LaInO$_3$/SrHf$_{0.25}$Ti$_{0.75}$O$_3$ interface, pseudomorphic on KTa$_{0.5}$Sb$_{0.5}$O$_3$(001) | an ML model of a dielectric-dependent hybrid+SOC (remark: this method failed a lab check) | valence-band edge of LaInO$_3$ above that of SrHf$_{0.25}$Ti$_{0.75}$O$_3$: 0.17 eV
La$_{0.5}$Bi$_{0.5}$LuO$_3$/KNbO$_3$ interface, pseudomorphic on AgTa$_{0.25}$Nb$_{0.75}$O$_3$(001) | an ML model of a dielectric-dependent hybrid+SOC (remark: this method failed a lab check) | valence-band edge of La$_{0.5}$Bi$_{0.5}$LuO$_3$ above that of KNbO$_3$: 1.15 eV
β-(Al$_{0.75}$Ga$_{0.25}$)$_2$O$_3$/β-Al$_{0.25}$In$_{0.25}$Ga$_{1.5}$O$_3$ interface, pseudomorphic on β-In$_{0.25}$Ga$_{1.75}$O$_3$(001) | an ML model of a dielectric-dependent hybrid+SOC (remark: this method failed a lab check) | valence-band edge of β-Al$_{1.5}$Ga$_{0.5}$O$_3$ above that of β-Al$_{0.25}$In$_{0.25}$Ga$_{1.5}$O$_3$: -0.25 eV
KNbO$_3$/SrHf$_{0.5}$Sn$_{0.5}$O$_3$ interface, pseudomorphic on SrTiO$_3$(001) | an ML model of a dielectric-dependent hybrid+SOC (remark: this method failed a lab check) | valence-band edge of KNbO$_3$ above that of SrHf$_{0.5}$Sn$_{0.5}$O$_3$: 0.57 eV
β-(Al$_{0.75}$Ga$_{0.25}$)$_2$O$_3$/β-(Al$_{0.375}$Ga$_{0.625}$)$_2$O$_3$ interface, pseudomorphic on β-Ga$_2$O$_3$(001) | an ML model of a dielectric-dependent hybrid+SOC (remark: this method failed a lab check) | valence-band edge of β-Al$_{1.5}$Ga$_{0.5}$O$_3$ above that of β-Al$_{0.75}$Ga$_{1.25}$O$_3$: -0.22 eV
Ba$_{0.5}$Pb$_{0.5}$ZrO$_3$/Ba$_{0.5}$Sr$_{0.5}$Hf$_{0.75}$Sn$_{0.25}$O$_3$ interface, pseudomorphic on Sr$_{0.5}$Pb$_{0.5}$HfO$_3$(001) | an ML model of a dielectric-dependent hybrid+SOC (remark: this method failed a lab check) | valence-band edge of Ba$_{0.5}$Pb$_{0.5}$ZrO$_3$ above that of Ba$_{0.5}$Sr$_{0.5}$Hf$_{0.75}$Sn$_{0.25}$O$_3$: 1.06 eV
KNb$_{0.75}$Sb$_{0.25}$O$_3$/SrZrO$_3$ interface, pseudomorphic on LaAl$_{0.75}$In$_{0.25}$O$_3$(001) | an ML model of a dielectric-dependent hybrid+SOC (remark: this method failed a lab check) | valence-band edge of KNb$_{0.75}$Sb$_{0.25}$O$_3$ above that of SrZrO$_3$: 0.01 eV
β-(In$_{0.125}$Ga$_{0.875}$)$_2$O$_3$/β-Al$_{1.25}$In$_{0.25}$Ga$_{0.5}$O$_3$ interface, pseudomorphic on β-Ga$_2$O$_3$(010) | an ML model of a dielectric-dependent hybrid+SOC (remark: this method failed a lab check) | valence-band edge of β-In$_{0.25}$Ga$_{1.75}$O$_3$ above that of β-Al$_{1.25}$In$_{0.25}$Ga$_{0.5}$O$_3$: 0.10 eV
β-Al$_{0.5}$In$_{0.25}$Ga$_{1.25}$O$_3$/β-AlIn$_{0.25}$Ga$_{0.75}$O$_3$ interface, pseudomorphic on β-Al$_{1.25}$In$_{0.5}$Ga$_{0.25}$O$_3$(010) | an ML model of a dielectric-dependent hybrid+SOC (remark: this method failed a lab check) | valence-band edge of β-Al$_{0.5}$In$_{0.25}$Ga$_{1.25}$O$_3$ above that of β-AlIn$_{0.25}$Ga$_{0.75}$O$_3$: 0.18 eV
LaAl$_{0.5}$Sc$_{0.5}$O$_3$/YScO$_3$ interface, pseudomorphic on KNbO$_3$(001) | an ML model of a dielectric-dependent hybrid+SOC (remark: this method failed a lab check) | valence-band edge of LaAl$_{0.5}$Sc$_{0.5}$O$_3$ above that of YScO$_3$: -0.05 eV
β-Ga$_2$O$_3$/β-(Al$_{0.625}$Ga$_{0.375}$)$_2$O$_3$ interface, pseudomorphic on β-Al$_{1.5}$In$_{0.25}$Ga$_{0.25}$O$_3$(010) | an ML model of a dielectric-dependent hybrid+SOC (remark: this method failed a lab check) | valence-band edge of β-Ga$_2$O$_3$ above that of β-Al$_{1.25}$Ga$_{0.75}$O$_3$: 0.08 eV
Sr$_{0.5}$Ca$_{0.5}$SnO$_3$/PbTiO$_3$ interface, pseudomorphic on LaInO$_3$(001) | an ML model of a dielectric-dependent hybrid+SOC (remark: this method failed a lab check) | valence-band edge of Sr$_{0.5}$Ca$_{0.5}$SnO$_3$ above that of PbTiO$_3$: -1.66 eV
CaSnO$_3$/KTa$_{0.75}$Nb$_{0.25}$O$_3$ interface, pseudomorphic on KNbO$_3$(001) | an ML model of a dielectric-dependent hybrid+SOC (remark: this method failed a lab check) | valence-band edge of CaSnO$_3$ above that of KTa$_{0.75}$Nb$_{0.25}$O$_3$: -0.63 eV
LaScO$_3$/Sr$_{0.5}$Ca$_{0.5}$Zr$_{0.75}$Ti$_{0.25}$O$_3$ interface, pseudomorphic on YInO$_3$(001) | an ML model of a dielectric-dependent hybrid+SOC (remark: this method failed a lab check) | valence-band edge of LaScO$_3$ above that of Sr$_{0.5}$Ca$_{0.5}$Zr$_{0.75}$Ti$_{0.25}$O$_3$: 0.32 eV
SrTiO$_3$/K$_{0.5}$Ag$_{0.5}$Ta$_{0.75}$Sb$_{0.25}$O$_3$ interface, pseudomorphic on SrTiO$_3$(001) | an ML model of a dielectric-dependent hybrid+SOC (remark: this method failed a lab check) | valence-band edge of SrTiO$_3$ above that of K$_{0.5}$Ag$_{0.5}$Ta$_{0.75}$Sb$_{0.25}$O$_3$: 0.25 eV
β-(Al$_{0.125}$Ga$_{0.875}$)$_2$O$_3$/β-Al$_{0.25}$In$_{0.5}$Ga$_{1.25}$O$_3$ interface, pseudomorphic on β-Al$_{0.25}$In$_{0.5}$Ga$_{1.25}$O$_3$(−201) | an ML model of a dielectric-dependent hybrid+SOC (remark: this method failed a lab check) | valence-band edge of β-Al$_{0.25}$Ga$_{1.75}$O$_3$ above that of β-Al$_{0.25}$In$_{0.5}$Ga$_{1.25}$O$_3$: -0.21 eV
LaAlO$_3$/KSbO$_3$ interface, pseudomorphic on SrTiO$_3$(001) | an ML model of a dielectric-dependent hybrid+SOC (remark: this method failed a lab check) | valence-band edge of LaAlO$_3$ above that of KSbO$_3$: 0.45 eV
β-(Al$_{0.125}$Ga$_{0.875}$)$_2$O$_3$/β-Ga$_2$O$_3$ interface, pseudomorphic on β-In$_{0.25}$Ga$_{1.75}$O$_3$(010) | an ML model of a dielectric-dependent hybrid+SOC (remark: this method failed a lab check) | valence-band edge of β-Al$_{0.25}$Ga$_{1.75}$O$_3$ above that of β-Ga$_2$O$_3$: 0.03 eV
β-Al$_{1.25}$In$_{0.25}$Ga$_{0.5}$O$_3$/β-(Al$_{0.75}$In$_{0.25}$)$_2$O$_3$ interface, pseudomorphic on β-Al$_{0.5}$Ga$_{1.5}$O$_3$(001) | an ML model of a dielectric-dependent hybrid+SOC (remark: this method failed a lab check) | valence-band edge of β-Al$_{1.25}$In$_{0.25}$Ga$_{0.5}$O$_3$ above that of β-Al$_{1.5}$In$_{0.5}$O$_3$: 0.00 eV
β-(Al$_{0.375}$Ga$_{0.625}$)$_2$O$_3$/β-(Al$_{0.625}$Ga$_{0.375}$)$_2$O$_3$ interface, pseudomorphic on β-Al$_{0.5}$In$_{0.25}$Ga$_{1.25}$O$_3$(001) | an ML model of a dielectric-dependent hybrid+SOC (remark: this method failed a lab check) | valence-band edge of β-Al$_{0.75}$Ga$_{1.25}$O$_3$ above that of β-Al$_{1.25}$Ga$_{0.75}$O$_3$: 0.15 eV
YInO$_3$/LaAl$_{0.5}$Y$_{0.5}$O$_3$ interface, pseudomorphic on LaGa$_{0.75}$Sc$_{0.25}$O$_3$(001) | an ML model of a dielectric-dependent hybrid+SOC (remark: this method failed a lab check) | valence-band edge of YInO$_3$ above that of LaAl$_{0.5}$Y$_{0.5}$O$_3$: 0.25 eV
K$_{0.5}$Na$_{0.5}$NbO$_3$/LaScO$_3$ interface, pseudomorphic on PrScO$_3$(001) | an ML model of a dielectric-dependent hybrid+SOC (remark: this method failed a lab check) | valence-band edge of K$_{0.5}$Na$_{0.5}$NbO$_3$ above that of LaScO$_3$: 0.22 eV
LaScO$_3$/Ba$_{0.5}$Pb$_{0.5}$ZrO$_3$ interface, pseudomorphic on LaScO$_3$(001) | an ML model of a dielectric-dependent hybrid+SOC (remark: this method failed a lab check) | valence-band edge of LaScO$_3$ above that of Ba$_{0.5}$Pb$_{0.5}$ZrO$_3$: -0.56 eV
β-Al0.5Ga1.5O3/β-Al1.5In0.5O3 on β-Al1.25Ga0.75O3(010) | an ML model of a dielectric-dependent hybrid+SOC (remark: this method failed a lab check) | valence-band edge of β-Al$_{0.5}$Ga$_{1.5}$O$_3$ above that of β-Al$_{1.5}$In$_{0.5}$O$_3$: 0.28 eV